Output of a DFT surrogate for materials that may not exist (not first-principles results)

With ML-r2SCAN, we obtain for the (010) surface of Nb4Mo3Rh in Pmmm a work function Φ of 4.4 eV. With ML-r2SCAN, we obtain for the (11-20) surface of Zr32O9N27 in P3m1, #156 a work function Φ of 3.2 eV. With ML-r2SCAN, we obtain for the (0001) surface of CuScO in R3, #146 a work function Φ of 4.1 eV. Calculations on the (11-1) surface of VMo6S8 in P1, #1 with ML-r2SCAN yield a work function Φ of 5.1 eV.